Machine-learning estimates, not calculations

orthorhombic Cr3C2(001)/cubic AgCl(110) interface
functional: ML-predicted r2SCAN+rVV10
remark: this method failed a lab check: work of separation
work of separation W_sep: 1.95 J m⁻²

hexagonal WN(10-10)/tetragonal YB4(110) interface
functional: ML-predicted r2SCAN+rVV10
work of separation W_sep: 2.61 J m⁻²

tetragonal V5Si3(101)/hexagonal Re(10-10) interface
functional: ML-predicted r2SCAN+rVV10
work of separation W_sep: 5.21 J m⁻²

B2O3(01−11)–RuAl(110) interface
functional: ML-predicted r2SCAN+rVV10
remark: this method failed a lab check: a work of adhesion's change between two substrates
work of separation W_sep: 0.61 J m⁻²

Fm-3m Co2MnSn(100) on Fm-3m ZrC(100)
functional: ML-predicted r2SCAN+rVV10
work of separation W_sep: 3.49 J m⁻²

fcc Cu(110)/tetragonal NbPd3(112) interface
functional: ML-predicted r2SCAN+rVV10
work of separation W_sep: 3.54 J m⁻²

tetragonal ZrO2(100)/cubic C(100) interface
functional: ML-predicted r2SCAN+rVV10
work of separation W_sep: 1.35 J m⁻²

Pm-3m KMgF3(100) on R-3m CaGa2As2(10-14)
functional: ML-predicted r2SCAN+rVV10
work of separation W_sep: 0.64 J m⁻²

cubic V3Sb(110)/CsCl-type PrHg(110) interface
functional: ML-predicted r2SCAN+rVV10
work of separation W_sep: 2.91 J m⁻²

cubic ScPdSb(110)/cubic CdSe(100) interface
functional: ML-predicted r2SCAN+rVV10
work of separation W_sep: 1.6 J m⁻²

orthorhombic AuSn4(010)/MoSi2-type TaNi2(001) interface
functional: ML-predicted r2SCAN+rVV10
work of separation W_sep: 2.71 J m⁻²

P6/mmm LaGa2(10-12) on Im-3m Nb(110)
functional: ML-predicted r2SCAN+rVV10
work of separation W_sep: 2.72 J m⁻²

B2 TiTc(100)/tetragonal HfSiS(001) interface
functional: ML-predicted r2SCAN+rVV10
work of separation W_sep: 2.19 J m⁻²

orthorhombic CaTi2O4(001)/bcc Mo(110) interface
functional: ML-predicted r2SCAN+rVV10
work of separation W_sep: 2.38 J m⁻²

orthorhombic Ag3Sn(001)/tetragonal ScPO4(110) interface
functional: ML-predicted r2SCAN+rVV10
remark: this method failed a lab check: work of separation
work of separation W_sep: 0.38 J m⁻²

hexagonal TaS2(0001)/orthorhombic SrN6(113) interface
functional: ML-predicted r2SCAN+rVV10
remark: this method failed a lab check: work of separation
work of separation W_sep: 0.33 J m⁻²

trigonal PtSe2(0001)/enargite-type Cu3PSe4(010) interface
functional: ML-predicted r2SCAN+rVV10
remark: this method failed a lab check: work of separation
work of separation W_sep: 0.41 J m⁻²

hexagonal HfB2(0001)/CsCl-type ThTe(110) interface
functional: ML-predicted r2SCAN+rVV10
work of separation W_sep: 3.27 J m⁻²

I4/mmm ZrH2(112) on P4mm BaTiO3(110)
functional: ML-predicted r2SCAN+rVV10
remark: this method failed a lab check: work of separation
work of separation W_sep: 1.92 J m⁻²

cubic Cu3Au(100)/cubic LaRh2(110) interface
functional: ML-predicted r2SCAN+rVV10
work of separation W_sep: 3.19 J m⁻²

wurtz-stannite Cu2CdSiS4(010)/orthorhombic CuSbS2(001) interface
functional: ML-predicted r2SCAN+rVV10
work of separation W_sep: 0.76 J m⁻²

tetragonal InBi(001)/tetragonal Ba2OTe(001) interface
functional: ML-predicted r2SCAN+rVV10
remark: this method failed a lab check: work of separation
work of separation W_sep: 0.42 J m⁻²

P63/mmc Sr(10-11) on Im-3m Nb(110)
functional: ML-predicted r2SCAN+rVV10
work of separation W_sep: 1.67 J m⁻²

ThO2(110)–Tl(0001) interface
functional: ML-predicted r2SCAN+rVV10
remark: this method failed a lab check: a work of adhesion's change between two substrates
work of separation W_sep: 0.63 J m⁻²